Estimates, from a fitted model

Columns: ML-estimated band gap [eV]; ML-estimated shear modulus G [gigapascals]; ML-estimated bulk modulus [gigapascals]; ML-estimated room-temperature thermal conductivity [W/(cm K)]; ML-estimated dielectric constant
GeS$_{0.2}$Se$_{0.8}$ 1.2 20.4 37 0.014 22.0
AsH$_2$I$_3$O$_{11}$ 3.6 16.6 32 0.011 11.5
MnBi0.7V0.3PO5 2.3 40.9 80 0.017 13.6
SrAg$_2$SnO$_4$ 2.2 26.8 90 0.022 11.1
Ce$_2$GeI$_2$ 0.71 12.7 23 0.011 14.4
La$_5$Er$_3$O$_{12}$ 5.2 56 130 0.030 20.3
CsSnCO$_3$F 4.1 15.2 27 0.011 10.8
Cs2NaNdBr6 5.2 8.6 16 0.0048 8.1
AgGaSe0.8Te1.2O8 (C2/m) 2.9 36.0 80 0.024 9.3
Sc(ClO$_3$)$_3$ 6.6 13.6 23 0.023 6.7
Cs$_2$SnI$_{0.1}$Cl$_{5.9}$ 4.4 5.4 10 0.0074 6.1
La1.97Ba0.03CuO4 (Cmce) 2.2 67 130 0.033 22.5
CsAsSe$_{1.9}$S$_{0.1}$ 1.8 7.1 14 0.0054 10.5
KInTi2O6 3.4 63 120 0.029 43.4
Rb$_3$Ta$_3$(BO$_6$)$_2$ 4.2 64 150 0.022 36.6
Cu$_{0.1}$Fe$_{1.9}$O$_3$ 2.2 72 200 0.09 22.2
Mn$_{0.05}$Zr$_{0.95}$O$_2$ 4.4 92 190 0.062 24.1
La3SmS5Br2 2.8 27.7 54 0.0075 17.2
Rb$_3$Ce$_2$AlSe$_2$O$_5$ 2.7 28.9 56 0.018 11.3
Sc$_{0.4}$Y$_{0.6}$N 1.4 141 190 0.09 63
RbDy$_3$O$_5$ 5.0 56 110 0.021 15.5
TlBiTeSe 0.05 19.7 38 0.0069 136
Ba4Nb2(Se2O7)3 3.9 22.4 42 0.013 14.5
Na$_2$Mn$_{0.9}$Hg$_{0.1}$Si$_2$Se$_6$ 2.3 11.6 27 0.010 9.2
Al$_2$O$_{2.55}$Se$_{0.45}$ 5.0 82 150 0.079 8.5
TaNaSbSe$_3$ 1.1 18.7 36 0.008 29.3
ScEuW$_2$O$_9$ 3.7 56 120 0.037 16.4
Ni$_{0.2}$Ba$_{0.8}$CaAl$_4$O$_8$ 5.3 52 110 0.027 10.3
BaK0.9Na0.1F3 (Pm-3m) 9.9 20.8 42 0.017 9.7
CoBr$_2$·2H$_2$O 3.6 12.1 22 0.021 5.6
TbZnAsSe 1.4 33.6 63 0.020 17.6
In2Bi3O7I 2.5 32.7 68 0.012 33.1